ML-DFT (r2SCAN) gives Mg3MnCoSbRh4 [F-43m] a P(EF) of 4 %.
ML-DFT (r2SCAN) gives orthorhombic Zr3WRe5 [Cmcm] a P(EF) of 2 %.
ML-DFT (r2SCAN) gives ScInHfFe [P4mm] a P(EF) of 4 %.
ML-DFT (r2SCAN) predicts that ZrCo10Cu3B [F-43m] has a P(EF) of -61 %.
ML-DFT (r2SCAN) gives monoclinic Ni2Pd8Ag [C2/m] a P(EF) of -59 %.
ML-DFT (r2SCAN) gives monoclinic LaCu5Si [P21/c] a P(EF) of 4 %.
ML-r2SCAN+U gives La5Cu2O12 [Fmmm] a P(EF) of 75 %.
ML-DFT (r2SCAN) gives tetragonal Ti5TaCo4 [P4/mmm] a P(EF) of 43 %.
ML-DFT (r2SCAN) predicts that orthorhombic Ni4NbCr3 [Pmmm] has a P(EF) of 8 %.
ML-DFT (r2SCAN) predicts that orthorhombic YZr2Ir [Pnma] has a P(EF) of 3 %.
ML-r2SCAN+U predicts that trigonal Ba3Mn2WO9 [P-3m1] has a P(EF) of 100 %.
ML-DFT (r2SCAN) predicts that cubic VCo4Pt [F-43m] has a P(EF) of -65 %.
ML-DFT (r2SCAN) gives tetragonal Ba3Cu2O7 [I4/mmm] a P(EF) of -27 %.
ML-DFT (r2SCAN) predicts that triclinic Y3ScAl6Ni2 [P-1] has a P(EF) of 7 %.
ML-DFT (r2SCAN) gives orthorhombic CrFePd2Al2 [Pmma] a P(EF) of 2 %.
ML-DFT (r2SCAN) gives TiCo4Al [F-43m] a P(EF) of -50 %.
ML-DFT (r2SCAN) gives monoclinic CaFe3Au9 [C2/m] a P(EF) of -24 %.
ML-DFT (r2SCAN) predicts that monoclinic Y2Mg2ScAl4Ni2 [P2] has a P(EF) of 4 %.
ML-DFT (r2SCAN) predicts that rhombohedral ordered Mg0.6Cd0.4Mn2 [R-3m] has a P(EF) of -8 %.
ML-DFT (r2SCAN) predicts that hexagonal MnBe2 [P63/mmc] has a P(EF) of 4 %.
ML-DFT (r2SCAN) gives ZrIr4P2 [P42/mnm] a P(EF) of 8 %.
ML-DFT (r2SCAN) gives cubic CrNi2P5Ir2 [Im-3m] a P(EF) of 8 %.
ML-DFT (r2SCAN) gives tetragonal Hf2FePtIr2In2 [P-4m2] a P(EF) of -6 %.
ML-DFT (r2SCAN) predicts that Ti6PdCo [Pm-3] has a P(EF) of 2 %.